ML-r²SCAN+rVV10 predicts that amorphous C79Si15N6 at 2.240 g/cm³ (remark: a learned potential made the glass) has a formation energy of 0.45 eV/atom.
ML-r²SCAN+rVV10 predicts that amorphous B-Sc-P-O (cation ratio B:Sc:P = 57:22:21) (remark: a learned potential made the glass) has a formation energy of -2.79 eV/atom.